Surrogate-model predictions

According to estimated r2SCAN+rVV10, Sb(0001) on Li2O(111) (antifluorite structure) (remark: this method failed a lab check: a work of adhesion's change between two substrates) has a separation work of 0.29 J/m^2. According to estimated r2SCAN+rVV10, cubic TiN(100) on rhombohedral double perovskite Ba₂BiSbO₆(112̄0) (remark: this method failed a lab check: work of separation) has an ideal work of separation (W_sep) of 1.46 J/m^2. According to estimated r2SCAN+rVV10, hexagonal MnSb(101̄1) on monoclinic ZrTe₃(001) has an ideal work of separation (W_sep) of 0.93 J/m^2. At the estimated r2SCAN+rVV10 level, rhombohedral RbTmS₂(101̄4) on monoclinic Te₂O₅(001) shows an ideal work of separation (W_sep) of 0.65 J/m^2. At the estimated r2SCAN+rVV10 level, hexagonal ScB₂(112̄0) on L12 ScRh₃(100) shows an ideal work of separation (W_sep) of 4.78 J/m^2. According to estimated r2SCAN+rVV10, Mg(0001) on a VB(111) substrate (remark: this method has passed no lab check, and failed one on pairs that react) has a separation work of 2.36 J/m^2. According to estimated r2SCAN+rVV10, tetragonal CoGa₃(111) on hexagonal HfB₂(101̄1) has an ideal work of separation (W_sep) of 2.75 J/m^2. At the estimated r2SCAN+rVV10 level, cubic PdCu₃(100) on cubic K₂SnCl₆(100) (remark: this method failed a lab check: work of separation) shows an ideal work of separation (W_sep) of 0.38 J/m^2. At the estimated r2SCAN+rVV10 level, Sr(111) on a B-terminated ZrB₂(0001) substrate (remark: this method has passed no lab check, and failed one on pairs that react) shows a separation work of 3.25 J/m^2. At the estimated r2SCAN+rVV10 level, Im-3m Li(110) on Fm-3m SrF2(110) (remark: this method failed a lab check: work of separation) shows an ideal work of separation (W_sep) of 0.64 J/m^2. At the estimated r2SCAN+rVV10 level, L12 ThRh₃(110) on orthorhombic CoGe₂(110) shows an ideal work of separation (W_sep) of 4.25 J/m^2. At the estimated r2SCAN+rVV10 level, orthorhombic MgGeN₂(010) on λ-LaBO₃(100) shows an ideal work of separation (W_sep) of 1.34 J/m^2. At the estimated r2SCAN+rVV10 level, orthorhombic GeSe(001) on cubic RuGe(100) shows an ideal work of separation (W_sep) of 1.34 J/m^2. According to estimated r2SCAN+rVV10, tetragonal Ti₅Si₄(101) on tetragonal Ca₄Sb₂O(001) (remark: this method failed a lab check: work of separation) has an ideal work of separation (W_sep) of 1.16 J/m^2. According to estimated r2SCAN+rVV10, Rh(001) on a MoSi₂(101) substrate (remark: this method has passed no lab check, and failed one on pairs that react) has a separation work of 5.11 J/m^2. At the estimated r2SCAN+rVV10 level, orthorhombic NiSi(001) on t-HfO₂(001) (remark: this method failed a lab check: work of separation) shows an ideal work of separation (W_sep) of 1.57 J/m^2. According to estimated r2SCAN+rVV10, cubic LaZn(110) on loellingite FeAs₂(001) (remark: this method failed a lab check: work of separation) has an ideal work of separation (W_sep) of 2.81 J/m^2. According to estimated r2SCAN+rVV10, P4/nmm Ta2Se(001) on Pnma TiSi(210) has an ideal work of separation (W_sep) of 0.72 J/m^2. At the estimated r2SCAN+rVV10 level, P-6m2 NbN(10-10) on Im-3m Mo(100) shows an ideal work of separation (W_sep) of 3.6 J/m^2. According to estimated r2SCAN+rVV10, cubic LaSn₃(111) on tetragonal Pd₄S(100) has an ideal work of separation (W_sep) of 2.98 J/m^2. According to estimated r2SCAN+rVV10, TaN(101̄0) [P6̄2m] on orthorhombic YAlO₃(110) (remark: this method failed a lab check: work of separation) has an ideal work of separation (W_sep) of 2.77 J/m^2. According to estimated r2SCAN+rVV10, Rh(111) on Ca-ended CaTiO3(010) (orthorhombic perovskite structure) (remark: this method failed a lab check: a work of adhesion's change between two substrates) has a separation work of 1.22 J/m^2. According to estimated r2SCAN+rVV10, Fm-3m Au(100) on C2/m TaSb2(20-1) has an ideal work of separation (W_sep) of 1.73 J/m^2. According to estimated r2SCAN+rVV10, hexagonal GaN(112̄0) on antifluorite K₂Te(110) has an ideal work of separation (W_sep) of 0.52 J/m^2. According to estimated r2SCAN+rVV10, orthorhombic Cr₃C₂(001) on orthorhombic HfSi(210) has an ideal work of separation (W_sep) of 3.74 J/m^2. At the estimated r2SCAN+rVV10 level, rhombohedral RbLaO₂(0001) on zircon-type YVO₄(100) shows an ideal work of separation (W_sep) of 0.53 J/m^2. At the estimated r2SCAN+rVV10 level, monoclinic NbSb₂(101̄) on Fe2P-type Pd₂Si(112̄1) shows an ideal work of separation (W_sep) of 1.69 J/m^2. According to estimated r2SCAN+rVV10, Al(111) on Sn-ended Ti2SnC(0001) (211 MAX structure) (remark: this method has passed no lab check, and failed one on pairs that react) has a separation work of 1.72 J/m^2. At the estimated r2SCAN+rVV10 level, Rh(001) on a SrF₂(110) substrate (remark: this method failed a lab check: a work of adhesion's change between two substrates) shows a separation work of 0.61 J/m^2. At the estimated r2SCAN+rVV10 level, cubic ZrIr₃(100) on scheelite-type SrZnF₄(001) (remark: this method failed a lab check: work of separation) shows an ideal work of separation (W_sep) of 1.84 J/m^2. According to estimated r2SCAN+rVV10, P63/mmc Tc(0001) on P212121 Ag2SiO3(001) (remark: this method failed a lab check: work of separation) has an ideal work of separation (W_sep) of 2.55 J/m^2. At the estimated r2SCAN+rVV10 level, Fm-3m Rh(111) on P63mc AlN(11-20) (remark: this method failed a lab check: work of separation) shows an ideal work of separation (W_sep) of 2.54 J/m^2.